ML estimates

Compound, Functional, Remark, Energy of formation [eV per atom]
a-(Ta₂O₅)₀.₃₈₉(ZrO₂)₀.₄₄₄(HfO₂)₀.₁₆₇, ML-r2SCAN+rVV10, a learned potential made the glass, -3.29
Zr₆₆Mo₂₃Si₁₁ metallic glass (at.%), ML-r2SCAN, a learned potential made the glass, -0.08